Predictions of a model fitted to DFT for real and hypothetical materials (not calculations)

Calculations on RbNiVO4 (R-3) with ML-r²SCAN+U yield an effective mass of electrons in the (001) plane of 7 mₑ.
With ML-r2SCAN meta-GGA, we obtain for Cu2Te2O5N2 (P-4) an effective mass of electrons in the (001) plane of 7 mₑ.
Calculations on lutetium uranium oxide (LuUO4) (R-3m) with ML-r²SCAN+U yield an effective mass of electrons in the (001) plane of 4 mₑ.
With ML-r²SCAN+rVV10, we obtain for calcium silver phosphide (CaAgP) (I41md) an effective mass of electrons in the (001) plane of 0.3 mₑ.
Calculations on silver gadolinium selenide (AgGdSe2) (R-3m) with ML-r²SCAN+rVV10 yield an effective mass of electrons in the (001) plane of 0.9 mₑ.
Calculations on gold scandium sulfide (AuScS2) (R-3m) with ML-r2SCAN meta-GGA yield an effective mass of electrons in the (001) plane of 0.7 mₑ.
With ML-r2SCAN meta-GGA, we obtain for Lu2MnO2Se2 (P-4m2) an effective mass of electrons in the (001) plane of 1.3 mₑ.
Calculations on K2LiSbAsP (R3m) with ML-r2SCAN meta-GGA yield an effective mass of electrons in the (001) plane of 0.3 mₑ.
With ML-r2SCAN meta-GGA, we obtain for indium molybdenum oxide (In6MoO12) (R-3) an effective mass of electrons in the (001) plane of 2.6 mₑ.
With ML-r2SCAN meta-GGA, we obtain for sodium potassium magnesium fluoride (Na2KMg2F7) (I4/mmm) an effective mass of electrons in the (001) plane of 0.6 mₑ.
Calculations on Sr4Sb2S (I4/mmm) with ML-r²SCAN+rVV10 yield an effective mass of electrons in the (001) plane of 0.27 mₑ.
Calculations on Mg3TiAs6Pt2O24 (R3) with ML-r²SCAN+U yield an effective mass of electrons in the (001) plane of 5 mₑ.
Calculations on CdS2I6 (P-31m) with ML-r²SCAN+U+rVV10 yield an effective mass of electrons in the (001) plane of 1.1 mₑ.
Calculations on erbium bismuth titanium oxide (Er2Bi2Ti3O12) (I4/mmm) with ML-r2SCAN meta-GGA yield an effective mass of electrons in the (001) plane of 0.5 mₑ.
With ML-r2SCAN meta-GGA, we obtain for potassium niobium fluoride (K2NbF6) (P42/mnm) an effective mass of electrons in the (001) plane of 31 mₑ.
Calculations on strontium gallium tin oxide (SrGa2SnO6) (R3) with ML-r2SCAN meta-GGA yield an effective mass of electrons in the (001) plane of 0.29 mₑ.
Calculations on BiB2F15 (P42/n) with ML-r²SCAN+rVV10 yield an effective mass of electrons in the (001) plane of 6 mₑ.
With ML-r2SCAN meta-GGA, we obtain for Mg2GeS4 (I-42m) an effective mass of electrons in the (001) plane of 0.9 mₑ.
Calculations on ZnSnSb2 (I-42d) with ML-r2SCAN meta-GGA yield an effective mass of electrons in the (001) plane of 0.04 mₑ.
Calculations on SrBr2 (R-3m) with ML-r²SCAN+rVV10 yield an effective mass of electrons in the (001) plane of 0.4 mₑ.
With ML-r2SCAN meta-GGA, we obtain for CaBrF (P4/nmm) an effective mass of electrons in the (001) plane of 0.6 mₑ.
Calculations on RbAg2SbI6 (R3) with ML-r²SCAN+rVV10 yield an effective mass of electrons in the (001) plane of 0.8 mₑ.
Calculations on strontium platinum oxide (SrPtO3) (R-3) with ML-r2SCAN meta-GGA yield an effective mass of electrons in the (001) plane of 4 mₑ.
Calculations on AgPdTiF6 (P42nm) with ML-r2SCAN meta-GGA yield an effective mass of electrons in the (001) plane of 16 mₑ.